Q: What does ML-hybrid DFT (HSE06) give for CuTe7Se8O32 in P1?
A: The estimated energy band gap is 3.13 eV.

Q: What does ML-hybrid DFT (HSE06) give for K2Sc2B2TeO10 in P21/c?
A: The estimated energy band gap is 5.14 eV.

Q: What does ML-hybrid DFT (HSE06) give for RbAgAl2Cl8 in P-3?
A: The estimated energy band gap is 5.39 eV.

Q: What does ML-hybrid DFT (HSE06) give for orthorhombic NaCeAs2S7 in Pnma, No. 62?
A: The estimated energy band gap is 2.58 eV.

Task: estimate the ML-hybrid DFT (HSE06) result for tetragonal Y5MgTe4 in I4/m, No. 87.
Answer: estimated energy band gap 0.00 eV

Q: What does ML-hybrid DFT (HSE06) give for Li6Cd3Ge3S4O8 in P-1?
A: The estimated energy band gap is 3.41 eV.

Q: What does ML-DD-RSH-CAM with spin-orbit coupling give for triclinic CaTiO3 in P-1, No. 2?
A: The estimated energy band gap is 7.70 eV.

Q: What does ML-hybrid DFT (HSE06) give for trigonal BaCa2O3 in P-3m1, No. 164?
A: The estimated energy band gap is 3.92 eV.